Rough figures, taken from calculations and perturbed at random

- bixbyite In2O3, Mo atom occupying an In lattice site adjacent to a F atom occupying an O lattice site: approximate HSE06 pair binding energy for Fermi level at the host's own trapped hole's level (isolated defects minus complex) -1.19 eV
- 2H-AlN, N monovacancy adjacent to a Si atom occupying an Al lattice site: approximate HSE06 pair binding energy for neutral pair from neutral constituents (isolated defects minus complex) 2.2 eV
- monoclinic ZrO2 [P21/c, no. 14], Sr atom occupying a Zr lattice site adjacent to a C atom occupying an O lattice site: approximate HSE06 pair binding energy for C(O) (q = -2) + Sr(Zr) (q = -2) → (C(O)–Sr(Zr)) (q = -4) (isolated defects minus complex) -1.54 eV
- zinc-blende GaAs [F-43m, no. 216], N atom occupying an As lattice site adjacent to a N atom occupying an As lattice site: approximate HSE06 pair binding energy for N(As) (q = 0) + N(As) (q = 0) → (N(As)–N(As)) (q = 0) (isolated defects minus complex) -0.26 eV
- ordered Hf0.5Zr0.5O2 [Pc, no. 7], Ta atom occupying a Hf lattice site adjacent to an Al atom occupying a Hf lattice site, an ordered alloy: approximate HSE06 (remark: some electrons of Al_Hf–Ta_Hf(-4) may be the host's own; Al_Hf–Ta_Hf(-4) may not be converged; some electrons of Ta_Hf(-3) may be the host's own) pair binding energy for Al(Hf) (q = -1) + Ta(Hf) (q = -3) → (Al(Hf)–Ta(Hf)) (q = -4) (isolated defects minus complex) 0.06 eV
- hexagonal La2O3, O interstitial adjacent to an Y atom occupying a La lattice site: approximate HSE06 (remark: the host may rearrange around O_i(+2)) pair binding energy for Y(La) (q = 0) + O(i) (q = +2) → (Y(La)–O(i)) (q = +2) (isolated defects minus complex) 0.88 eV
- diamond (C), substitutional S dopant adjacent to a substitutional Mg dopant: approximate HSE06 pair binding energy for neutral pair from neutral constituents (isolated defects minus complex) 7.51 eV
- monoclinic HfO2 [P21/c, no. 14], S atom occupying an O lattice site adjacent to a Nb atom occupying a Hf lattice site: approximate HSE06 (remark: a level of Nb_Hf–S_O may be missing) pair binding energy for Nb(Hf) (q = 0) + S(O) (q = 0) → (Nb(Hf)–S(O)) (q = 0) (isolated defects minus complex) 0.06 eV
- α-Al2O3, Si atom occupying an Al lattice site adjacent to a La atom occupying an Al lattice site: approximate HSE06 (remark: some electrons of La_Al–Si_Al(-3) may be the host's own; some electrons of Si_Al(-3) may be the host's own) pair binding energy for La(Al) (q = 0) + Si(Al) (q = -3) → (La(Al)–Si(Al)) (q = -3) (isolated defects minus complex) 1.32 eV
- cubic Y2O3 [Ia-3, no. 206], Y monovacancy adjacent to an O monovacancy: approximate HSE06 (remark: the host may rearrange around v_O–v_Y(+2)) pair binding energy for V(O) (q = +2) + V(Y) (q = 0) → (V(O)–V(Y)) (q = +2) (isolated defects minus complex) 1.22 eV
- 2H-MoS2 [P63/mmc], N on S's site next to Re on Mo's site: approximate HSE06 (remark: the donor level of Re_Mo is probably too deep) pair binding energy for p-type limit, E_F = E_v (isolated defects minus complex) 0.25 eV
- CuAu-type In0.5Ga0.5As, Ga monovacancy adjacent to a Si atom occupying an In lattice site, an ordered alloy: approximate HSE06 (remark: Si_In–v_Ga can rearrange into a lower defect; v_Ga can rearrange into a lower defect) pair binding energy for Si(In) (q = +1) + V(Ga) (q = -3) → (Si(In)–V(Ga)) (q = -2) (isolated defects minus complex) 1.2 eV
- beta-Ga2O3 [C2/m, no. 12], Zr atom occupying a Ga lattice site adjacent to a Si atom occupying a Ga lattice site: approximate HSE06 pair binding energy for Fermi level at the host's own trapped hole's level (isolated defects minus complex) -0.12 eV
- cubic InP [F-43m, no. 216], P monovacancy adjacent to a Cd atom occupying an In lattice site: approximate HSE06 pair binding energy for Cd(In) (q = -1) + V(P) (q = +1) → (Cd(In)–V(P)) (q = 0) (isolated defects minus complex) 0.53 eV
- 4H-SiC, Cl atom occupying a C lattice site adjacent to a Be atom occupying a Si lattice site: approximate HSE06 pair binding energy for neutral pair from neutral constituents (isolated defects minus complex) 6.65 eV
- zircon (ZrSiO4), P atom occupying a Si lattice site adjacent to a P atom occupying a Si lattice site: approximate HSE06 pair binding energy for P(Si) (q = -1) + P(Si) (q = -1) → (P(Si)–P(Si)) (q = -2) (isolated defects minus complex) 0.15 eV